Q: What does ML-DFT (r2SCAN) give for tetragonal CaNiPdP<sub>2</sub> (space group I-4m2)?
A: The intraband plasma frequency is 4.76 eV.

Q: What does ML-DFT (r2SCAN) give for rhombohedral Na<sub>4</sub>Pu<sub>3</sub>TaS<sub>8</sub> (space group R-3m)?
A: The intraband plasma frequency is 0.69 eV.

Task: estimate the ML-DFT (r2SCAN) result for Ca2La10Y3Pt5 (space group F-43m).
Answer: intraband plasma frequency 1.41 eV

Q: What does ML-DFT (r2SCAN) give for orthorhombic LaCoGe (space group Pnma)?
A: The intraband plasma frequency is 1.45 eV.

Task: estimate the ML-DFT (r2SCAN) result for monoclinic Mg<sub>4</sub>MnBi<sub>2</sub> (space group C2/m).
Answer: intraband plasma frequency 2.38 eV

Q: What does ML-DFT (r2SCAN) give for Mn2Fe6C (space group Fm-3m)?
A: The intraband plasma frequency is 3.37 eV.

Task: estimate the ML-DFT (r2SCAN) result for tetragonal YIrGa<sub>5</sub> (space group P4/mmm).
Answer: unscreened plasma frequency ω<sub>p</sub> from the r²SCAN functional 5.17 eV

Q: What does ML-DFT (r2SCAN) give for Mg5Cu5PdAu (space group I422)?
A: The intraband plasma frequency is 6.42 eV.

Q: What does ML-DFT (r2SCAN) give for Ba2Ru7Si (space group P-4m2)?
A: The intraband plasma frequency is 3.45 eV.

Task: estimate the ML-DFT (r2SCAN) result for orthorhombic YFe<sub>4</sub>Si (space group Cmmm).
Answer: unscreened plasma frequency ω<sub>p</sub> from the r²SCAN functional 3.56 eV

Task: estimate the ML-DFT (r2SCAN) result for Mn4ZnInC2 (space group C2).
Answer: intraband plasma frequency 1.97 eV

Task: estimate the ML-DFT (r2SCAN) result for tetragonal Ti<sub>2</sub>MnIn (space group P4/mmm).
Answer: intraband plasma frequency 2.78 eV

Q: What does ML-DFT (r2SCAN) give for Hf2AuGe (space group F-43m)?
A: The intraband plasma frequency is 4.10 eV.

Q: What does ML-DFT (r2SCAN) give for cubic ScCdSn<sub>2</sub> (space group Fm-3m)?
A: The unscreened plasma frequency ω<sub>p</sub> from the r²SCAN functional is 6.41 eV.

Task: estimate the ML-DFT (r2SCAN) result for Na2Mn10Al2Ge7Rh24 (space group P63mc).
Answer: intraband plasma frequency 2.58 eV

Q: What does ML-DFT (r2SCAN) give for orthorhombic Ni<sub>2</sub>YTe (space group Pbcm)?
A: The intraband plasma frequency is 2.81 eV.